Surrogate-model predictions.

## monolayer GeS on CoSi2(111)
ML-r2SCAN+rVV10 with HSE06 band edges results
remark: this method failed a lab check
n-SBH: 1.3 eV